Rough figures, taken from calculations and perturbed at random

approximate r2SCAN run on Ga2O3 (C2/m), Hf on the Ga site paired with a Ga vacancy in charge state -2, β-phase (remark: r2SCAN's barrier changed by -0.35 eV from the smaller supercell to the larger, so it may not be converged in the cell's size) finished: migration barrier (along [0 1 0]) = 2.31 eV
approximate HSE06 run on wurtzite AlN, H atom at an interstitial site beside a H atom at an interstitial site finished: transition level above valence band (0/-2) = 4.02 eV
approximate HSE06 run on wurtzite GaN (P63mc), nearest-neighbor pair of an extra, interstitial fluorine atom and indium in place of one gallium atom (remark: In_Ga–F_i(+1) is lower with its parts further apart; In_Ga–F_i can rearrange into a lower defect; the host may rearrange around In_Ga–F_i(+1)) finished: +1/-1 ionization level above the VBM = 0.55 eV
approximate HSE06 run on InGaZnO4 (P2/m), nearest-neighbour pair of the V_Zn defect and Si at a site normally held by Ga, an ordered alloy (remark: the host may rearrange around Si_Ga–v_Zn(+2); a lower state of Si_Ga–v_Zn(+2) may be missing) finished: +2/-1 level relative to the VBM = 1.26 eV
approximate HSE06 run on zinc-blende InP (F-43m), Mg at a site normally held by In as a nearest neighbour of one C atom in place of a host P atom (remark: the host may rearrange around C_P–Mg_In(+2)) finished: binding energy (positive if they attract) (Fermi level at the valence band's top) = -0.32 eV
approximate HSE06 run on tetragonal SrTiO3 (I4/mcm), V_O-V_Ti pair (remark: sensitive to the host's soft mode; the perfect host can distort, which the reference lacks; the host may rearrange around v_O–v_Ti(+1); the host may rearrange around v_Ti(-1); v_Ti can rearrange into a lower defect) finished: association energy for v_O(+2) + v_Ti(-1) → v_O–v_Ti(+1) = 1.18 eV
approximate HSE06 run on monoclinic ZrO2, complex of Al on the Zr site and F at an O site finished: binding energy of the neutral pair = 5.24 eV
approximate HSE06 run on monoclinic HfO2 (P21/c), first-neighbour pair formed by N at an interstitial site and Ti occupying one Hf site (remark: Ti_Hf–N_i(-3) can rearrange into a lower defect; a lower state of Ti_Hf–N_i(-4) may be missing; Ti_Hf–N_i can rearrange into a lower defect) finished: position of the -3/-4 level above the VBM = 4.29 eV